Surrogate-model predictions

ML-predicted r2SCAN+rVV10 run on rutile RuO2(100) on top of hexagonal Pd2Ge(10-10) finished: work of separation (WoS) = 1.73 J m-2
ML-predicted r2SCAN+rVV10 run on cubic LaSb(100) on top of monoclinic BiVO4(11-1) (remark: this method failed a lab check: work of separation) finished: work of separation (WoS) = 1.1 J m-2